At the ML-DFT (r2SCAN) level, monoclinic La4 Ni1 Rh1 (P21/m) shows a formation energy from the elements of -0.36 eV/atom.

At the ML-DFT (r2SCAN) level, glassy H59Si16Sc11N14 (ρ = 2.296 g/cm³) (remark: a learned potential made the glass) shows a DC dielectric constant of 10.7.

At the ML-r2SCAN+rVV10 level, Te and Be on each other's sites in BeTe (P63mc) (charge: 0) shows a swap energy ΔE_swap for two nearby atoms of 7.44 eV.

According to ML-r2SCAN+rVV10, the orthorhombic AlInN2 (110) [wurtzite (10-10)]/orthorhombic yttrium fluoride (101) interface (remark: this method failed a lab check) has a work of separation W_sep of 1.16 J/m².

According to ML-r2SCAN+rVV10, the interface between titanium nitride (001) and YLF (101) (scheelite type) (remark: this method failed a lab check) has a work of separation W_sep of 0.71 J/m².

At the ML-r2SCAN+rVV10 with HSE06 band edges level, 1L zirconium nitride chloride supported on zirconium silicon telluride (remark: this method failed a lab check) shows an n-type barrier height of 0.34 eV.

According to ML-DD-RSH-CAM, the point defect P(Sn) in cubic Ba1 O3 Sn1 (Pm-3m) (remark: further charges may be stable) has an E(+/0) - E_VBM of 3.64 eV.

At the ML model of a dielectric-dependent hybrid + spin-orbit coupling level, the barium stannate/YGa0.25Lu0.75O3 heterojunction, strained to GdScO3 (001) (remark: this method failed a lab check) shows a conduction-band offset (second layer minus the first layer) of 3.50 eV.

According to ML-DD-RSH-CAM, Sn on In's site in LiInO2 (R-3m) (remark: further charges may be stable) has an E(+/0) - E_VBM of 5.09 eV.

At the ML-r2SCAN+U level, the (010) surface of Rb2Co3F8 (C2/m) (from the bulk band edges) shows an ionization energy of 5.33 eV.

According to ML-hybrid DFT (HSE06), the point defect Ce(Sc) in trigonal Al1 S6 Sc1 Te1 (P-31c) (remark: further charges may be stable) has an E(+/0) - E_VBM of 0.69 eV.

According to ML-DFT (r2SCAN), the (110) surface of KCuO2 (Cmcm) has a specific surface energy of 0.24 J/m².

According to ML-r2SCAN with HSE06 band edges, the point defect P(In) in orthorhombic ordered In0.2Al0.8P (Imm2) (at the allowed chemical potentials that minimize its formation energy) (remark: further charges may be stable) has a formation energy for EF in the middle of the band gap of 1.61 eV.

According to ML-DFT (r2SCAN), the (11-20) surface of ScIr2Zn (P63/mmc) has a specific surface energy of 1.78 J/m².

At the ML-r2SCAN+rVV10 level, Bi2CdTe4 (R-3m) (remark: without LO-TO splitting) shows a top zone-centre optical mode of 145 cm^-1.

According to ML-r2SCAN+rVV10, Fd-3m PrMg2(110) on Pbcm TlF(001) (remark: this method failed a lab check) has a work of separation W_sep of 1.27 J/m².